Estimates, from a fitted model

Columns: ML-estimated elastic stiffness constant C13 [GPa]; ML-estimated Young's modulus [GPa]; ML-estimated characteristic Debye temperature [kelvin]
PrTeF 46, 95, 264
Re₅SiAl₂ 190, 326, 356
NbAs₃ 59, 197, 405
TiB1.6745Sb0.2955 90, 385, 758